Cu6Li4Se10Sn3Te3 (Imm2), (132) surface by ML-RPBE → adsorption energy of O by RPBE 1.3 eV
orthorhombic CuLiO4V, (001) surface by an ML model of the study of adsorption in HSE06 (starting from r2SCAN's structures) → adsorption energy of OH by HSE06 1.9 eV
Fe10Ge10La3Zn4 (R-3m), (11-23) surface by an ML model of the study of adsorption in HSE06 (starting from r2SCAN's structures) → adsorption energy of CO by HSE06 -1.7 eV
BaCaSi2Zn2 (P-3m1), (21-30) surface by an ML model of the study of adsorption in HSE06+D4 (starting from r2SCAN's structures) → adsorption energy of OH by HSE06+D4 -1.6 eV
Hg3La2 (I4/mmm), (001) surface by ML-r2SCAN → adsorption energy of H by r2SCAN -0.2 eV
Co3Ge2Ti2 (R3m), (0001) surface by ML-RPBE → adsorption energy of H by RPBE -0.7 eV
CV2 (I4_1/amd), (100) surface by ML-RPBE → adsorption energy of CH3 by RPBE -0.1 eV
AlHfNiZn3 (R3m), (10-11) surface by an ML model of the study of adsorption in HSE06 (starting from r2SCAN's structures) → adsorption energy of H by HSE06 -0.7 eV